ML-r2SCAN predicts that CsTlCrO$_{4}$ (P6$_{3}$, no. 173) has an average electron effective mass of 5.7 m_e.
ML-r²SCAN with HSE06 band edges predicts that a tungsten-on-lanthanum antisite in La$_{2}$Ce$_{6}$Zr$_{2}$WO$_{22}$ (C2, no. 5) (remark: further charges may be stable) has an acceptor ionization energy (0/−) of 3.33 eV.
ML-r2SCAN gives a neutral vacancy on the nitrogen sublattice in Ba$_{12}$Ge$_{2}$BiTeN$_{4}$ (P$\bar{1}$, no. 2) (N-rich) an energy of formation of 1.03 eV.
ML-r2SCAN predicts that Y9O (R-3m) has an enthalpy of formation of -0.57 eV/atom.
ML-HSE06 gives Ba$_{4}$TaSbO$_{9}$ (P$\bar{6}$2m, no. 189) an estimated energy gap of 4.88 eV.
ML-r²SCAN+rVV10 predicts that an AlAs(110)/MgF$_{2}$(100) stack, fit 2 (remark: this method failed a lab check) has an interfacial work of separation of 0.69 J m-2.
ML-r²SCAN+rVV10 with HSE06 band edges predicts that 1L-ZrS$_{2}$ on a ZrSiS electrode (remark: this method failed a lab check) has an n-type Schottky barrier of 0.28 eV.
ML-r2SCAN predicts that Zr16Ni16P18S7 (Imm2) has a free-carrier plasma frequency of 1.57 eV.
ML-r²SCAN+rVV10 predicts that glassy Ge$_{43}$O$_{7}$S$_{30}$Te$_{20}$ (remark: a learned potential made the glass) has a Young's modulus E of 28.1 GPa.
ML-RPBE gives a (110)-oriented surface of TiNi$_{4}$Ir (C2/m, no. 12) a RPBE ΔE$_{ads}$(*C) of 1.59 eV.
ML-r²SCAN+rVV10 with HSE06 band edges gives K$_{3}$As(0001) on KPrO$_{2}$(10$\bar{1}$4), fit 2 (remark: 4f levels left out) an E$_{v}$(K$_{3}$As) - E$_{v}$(KPrO$_{2}$) of 2.27 eV.
ML-r²SCAN+rVV10 predicts that amorphous Si59K29P12 oxide (remark: a learned potential made the glass) has a mass density ρ$_{m}$ of 2.28 g/cm³.